Estimated by a model fitted to DFT

surrogate r2SCAN+rVV10 gives TiC(100) on top of BiOI(001) (remark: this method failed a lab check: work of separation) a work of separation of 0.29 J/m².

surrogate r2SCAN+rVV10 gives P21/m ZrTe3(001) on P6/mmm YGa2(10-11) a work of separation of 0.96 J/m².

surrogate r2SCAN+rVV10 predicts that TaS$_{2}$(0001) on top of hexagonal NbN(10$\bar{1}$2) has a work of separation of 2.65 J/m².

surrogate r2SCAN+rVV10 gives Pm-3m Ba3SnO(100) on R-3m PdCoO2(0001) a work of separation of 3.88 J/m².

surrogate r2SCAN+rVV10 gives Ca$_{3}$AsN(110) on top of K$_{2}$PdCl$_{6}$(111) a work of separation of 1.69 J/m².

surrogate r2SCAN+rVV10 predicts that TaN(10$\bar{1}$0) [P$\bar{6}$2m] on top of BiTi$_{8}$O$_{7}$(010) has a work of separation of 3.22 J/m².

surrogate r2SCAN+rVV10 predicts that TiC(100) on top of WB$_{2}$(0001) has a work of separation of 4.77 J/m².

surrogate r2SCAN+rVV10 predicts that P63/mmc Pm(0001) on Pnma Co2Si(100) has a work of separation of 4.14 J/m².

surrogate r2SCAN+rVV10 predicts that HfC(100) on top of Pd(111) has a work of separation of 3.31 J/m².

surrogate r2SCAN+rVV10 gives Pm-3m ZrIr3(110) on Fm-3m HoAs(100) a work of separation of 3.1 J/m².

surrogate r2SCAN+rVV10 gives Nb$_{3}$Sn(111) on top of Ho(0001) a work of separation of 3.19 J/m².

surrogate r2SCAN+rVV10 predicts that TiN(001) on Y2SiO5(001) (X2 oxyorthosilicate structure) (remark: this method failed a lab check: a work of adhesion's change between two substrates) has a work of separation of 0.97 J/m².

surrogate r2SCAN+rVV10 predicts that Sb$_{2}$Te(0001) on top of MoSe$_{2}$(0001) (remark: this method failed a lab check: work of separation) has a work of separation of 0.29 J/m².

surrogate r2SCAN+rVV10 predicts that a Re(0001)/Re-terminated ReB$_{2}$(0001) stack (remark: this method has passed no lab check, and failed one on pairs that react) has a work of separation of 5.9 J/m².

surrogate r2SCAN+rVV10 predicts that Si$_{2}$CN$_{4}$(100) on top of tetragonal GeO$_{2}$(100) has a work of separation of 1.64 J/m².

surrogate r2SCAN+rVV10 gives Ti(10$\bar{1}$0) on top of trigonal La$_{2}$O$_{3}$(01$\bar{1}$1) (remark: this method failed a lab check: work of separation) a work of separation of 1.99 J/m².

surrogate r2SCAN+rVV10 gives Im-3m Ta(110) on I4/mmm Sr2TiO4(110) (remark: this method failed a lab check: work of separation) a work of separation of 1.78 J/m².

surrogate r2SCAN+rVV10 gives Fm-3m YSe(100) on F-43m InP(100) (remark: this method failed a lab check: work of separation) a work of separation of 1.33 J/m².

surrogate r2SCAN+rVV10 predicts that Sb(0001) on top of Cu$_{2}$HgGeS$_{4}$(110) (remark: this method failed a lab check: work of separation) has a work of separation of 0.42 J/m².

surrogate r2SCAN+rVV10 predicts that tetragonal MoO$_{2}$(101) on top of SrPd$_{2}$(111) has a work of separation of 2.49 J/m².

surrogate r2SCAN+rVV10 predicts that InPS$_{4}$(100) on top of ZnF$_{2}$(100) has a work of separation of 0.43 J/m².

surrogate r2SCAN+rVV10 gives LiPd(10$\bar{1}$1) on top of hexagonal Co(10$\bar{1}$0) a work of separation of 2.77 J/m².

surrogate r2SCAN+rVV10 predicts that a CuAu(101)/BeAl$_{2}$O$_{4}$(101) stack (remark: this method failed a lab check: a work of adhesion's change between two substrates) has a work of separation of 1.1 J/m².

surrogate r2SCAN+rVV10 gives GaAsO$_{4}$(01$\bar{1}$2) on top of ScAlN$_{2}$(110) [wurtzite (10-10)] a work of separation of 2.08 J/m².

surrogate r2SCAN+rVV10 gives rhombohedral Al$_{2}$O$_{3}$(01$\bar{1}$2) on top of AlAsO$_{4}$(01$\bar{1}$2) a work of separation of 1.73 J/m².

surrogate r2SCAN+rVV10 gives CaS(100) on top of Cu$_{3}$VSe$_{4}$(100) a work of separation of 0.84 J/m².

surrogate r2SCAN+rVV10 gives PrB$_{6}$(111) on top of SrHg(110) a work of separation of 1.31 J/m².

surrogate r2SCAN+rVV10 predicts that NbSb$_{2}$(001) on top of InF$_{3}$(10$\bar{1}$4) (remark: this method failed a lab check: work of separation) has a work of separation of 2.09 J/m².

surrogate r2SCAN+rVV10 gives InTe(111) on top of ScB$_{12}$(111) a work of separation of 1.74 J/m².

surrogate r2SCAN+rVV10 gives ε-GaSe(0001) on top of GaS(0001) a work of separation of 0.27 J/m².

surrogate r2SCAN+rVV10 gives Gd$_{2}$BiO$_{2}$(101) on top of SrZnF$_{4}$(112) (remark: this method failed a lab check: work of separation) a work of separation of 1.01 J/m².

surrogate r2SCAN+rVV10 predicts that an Al$_{3}$Sc(111)/Ta$_{2}$O$_{5}$(110) stack (remark: this method failed a lab check: a work of adhesion's change between two substrates) has a work of separation of 1.35 J/m².